# Properties predicted by machine learning for materials that may not exist (not simulated directly)

| Formula | Symmetry | Case | Theory | Remark | Result |
|---|---|---|---|---|---|
| InSiS3 | C2/m | F on S's site | ML-r2SCAN+rVV10 with HSE06 band edges | further charges may be stable | transition level ε(0/+) measured from the VBM 1.75 eV |
| TaNb12Sn3 | Pmmm | - | ML-r²SCAN | - | plasma frequency 2.54 eV |